Read every value below as a machine-learned estimate of what the stated method would give, not as a calculation or measurement. Some random noise has been added.

Going by estimated r2SCAN, the best-site segregation energy (interface minus semiconductor interior) for interstitial Fe at the amorphous Al2O3/Si(001) interface (remark: an idealized interface; a learned potential made the glass) should be about -0.06 eV.
We consider SiGe, ordered as zinc blende (the real alloy is random) containing Cu substituting for Si and a single Pd atom replacing Si as nearest neighbours, for which the estimated HSE06 defect binding energy (pair and separate parts all uncharged, positive means bound) is about 0.3 eV.
The estimated HSE06 data give the binding energy (separated minus paired, all defects neutral) for a defect pair in germanium with Si occupying one Ge site next to vanadium on a host lattice site as about 0.40 eV.
The estimated r2SCAN prediction for the segregation energy of substitutional C where NbB2 meets Si(110) (remark: an idealized interface) is -0.8 eV.
Q: What is the estimated HSE06 pairing energy (isolated neutral defects minus neutral pair, positive if bound) for the Cu interstitial next to Cu at a site normally held by Si in silicon? A: 1.66 eV.
If you need the relaxed separation work for CuPd(110) in contact with GeO2(110) (rutile structure) across an interface containing 0.25 ML of Ti (remark: this method failed a lab check: a work of adhesion's change between two substrates), estimated r2SCAN+rVV10 gives 2.5 J/m².
For the Li interstitial at the interface between ScNiSi and Si(111) (remark: an idealized interface), the estimated r2SCAN segregation energy is about -0.20 eV.
The value we adopt for the estimated HSE06 neutral-state binding energy of the nearest-neighbour pair of the Sb_Ge substitutional defect and a vacant Si site in SiGe (F-43m) is 1.5 eV.
If you need the pairwise binding energy for an extra F atom between lattice sites and the Pd interstitial side by side in SiGe (F-43m) (remark: all defects neutral), estimated HSE06 gives 0.9 eV.
Q: What is the estimated HSE06 pair binding strength (energy by which the neutral pair lies below its separate neutral constituents) for the Sr_Si substitutional defect adjacent to the As-on-Si substitution in SiGe, ordered as zinc blende (the real alloy is random)? A: 1.5 eV.
The estimated r2SCAN number for the work of separation (relaxed separated slabs minus the joined interface, per unit area, with the impurity on its preferred side) of Rh(111) bonded to VN(001) (rock salt structure) with 10.9 atoms/nm² of S in between (remark: not checked against measurements) is about 0.42 J/m2.
For Ru(0001) in contact with YVO4(100) (zircon structure) across an interface containing S at 0.21 monolayer coverage (remark: this method failed a lab check: a work of adhesion's change between two substrates), the estimated r2SCAN+rVV10 work of separation is 0.5 J/m2.
